Estimated by a model fitted to DFT

MgSiAs2(101) (I-42d) on an AgGaS2(101) (I-42d) substrate by ML-estimated r²SCAN+rVV10 => ideal work of separation 0.87 J m-2
TiAl(101) on ZrN(110) (rock salt structure) by ML-estimated r²SCAN+rVV10 (remark: this method has passed no lab check, and failed one on pairs that react) => ideal work of separation 3.27 J m-2
Pm-3m FeNi3(100) on P63/mmc Tl(0001) by ML-estimated r²SCAN+rVV10 => ideal work of separation 2.29 J m-2
Mo2B(211) (I4/mcm) on an Ag3Sn(100) (Pmmn) substrate by ML-estimated r²SCAN+rVV10 => ideal work of separation 2.73 J m-2
YSi2(10-10) (P6/mmm) on an InTe(111) (Fm-3m) substrate by ML-estimated r²SCAN+rVV10 => ideal work of separation 1.01 J m-2
P4/nmm Ta2Se(001) on P4/nmm SrHBr(001) by ML-estimated r²SCAN+rVV10 (remark: this method failed a lab check: work of separation) => ideal work of separation 0.25 J m-2
CoPt(100) (P4/mmm) on a Ta2Si(211) (I4/mcm) substrate by ML-estimated r²SCAN+rVV10 => ideal work of separation 4.67 J m-2
HoTl(111) (Pm-3m) on a Mg(10-10) (P6_3/mmc) substrate by ML-estimated r²SCAN+rVV10 => ideal work of separation 1.57 J m-2
Sn(100) coating on B-terminated NbB2(0001) by ML-estimated r²SCAN+rVV10 (remark: this method has passed no lab check, and failed one on pairs that react) => ideal work of separation 1.63 J m-2
Os(0001) on NaTaO3(120) (orthorhombic perovskite structure) by ML-estimated r²SCAN+rVV10 (remark: this method failed a lab check: a work of adhesion's change between two substrates) => ideal work of separation 1.1 J m-2
Nb2GaC(0001) (P6_3/mmc) on a SrHg(111) (Pm-3m) substrate by ML-estimated r²SCAN+rVV10 => ideal work of separation 2.38 J m-2
PdCu3(110) (Pm-3m) on a Zr2Se(110) (Pnnm) substrate by ML-estimated r²SCAN+rVV10 => ideal work of separation 3.48 J m-2
Pnma Sb2S3(100) on Pmmn CrSBr(001) by ML-estimated r²SCAN+rVV10 => ideal work of separation 0.17 J m-2
R-3 MgPSe3(0001) on Pbcn AlTaO4(001) by ML-estimated r²SCAN+rVV10 => ideal work of separation 0.26 J m-2
Cu(100) (Fm-3m) on a Ta5Si3(211) (I4/mcm) substrate by ML-estimated r²SCAN+rVV10 => ideal work of separation 3.64 J m-2
Pm-3m FeNi3(111) on Im-3m W(111) by ML-estimated r²SCAN+rVV10 => ideal work of separation 4.81 J m-2
Ta4AlC3(0001) (P6_3/mmc) on a Na2Se(110) (Fm-3m) substrate by ML-estimated r²SCAN+rVV10 (remark: this method failed a lab check: work of separation) => ideal work of separation 1.25 J m-2
P63/mmc Re(10-10) on F-43m GaAs(111)A by ML-estimated r²SCAN+rVV10 (remark: this method failed a lab check: work of separation) => ideal work of separation 2.63 J m-2
Ca(111) coating on LiAlO2(100) by ML-estimated r²SCAN+rVV10 (remark: this method failed a lab check: a work of adhesion's change between two substrates) => ideal work of separation 0.4 J m-2
MnPt(110) (P4/mmm) on a NbAu2(10-11) (P6/mmm) substrate by ML-estimated r²SCAN+rVV10 => ideal work of separation 3.57 J m-2
Fm-3m Al(100) on F-43m Li2AgSb(100) by ML-estimated r²SCAN+rVV10 (remark: this method failed a lab check: work of separation) => ideal work of separation 1.24 J m-2
NdMg2(111) (Fd-3m) on an InP(110) (F-43m) substrate by ML-estimated r²SCAN+rVV10 (remark: this method failed a lab check: work of separation) => ideal work of separation 1.97 J m-2
Co2MnSn(110) (Fm-3m) on a Ni3Si(110) (Pm-3m) substrate by ML-estimated r²SCAN+rVV10 => ideal work of separation 4.21 J m-2
P6/mmm YbSi2(11-21) on Pnnm Ti2Se(100) by ML-estimated r²SCAN+rVV10 => ideal work of separation 2.95 J m-2